Q: What does ML-r2SCAN with HSE06 band edges give for the AlN(0001)–Sc$_3$In interface (remark: this method failed a lab check)?
A: The Φ$_{Bp}$ is 2.89 eV.

Task: estimate the ML-r2SCAN meta-GGA result for the (100) facet of Cu$_2$SiO$_3$ [Imm2, #44].
Answer: predicted surface bandgap E$_g$ 0.51 eV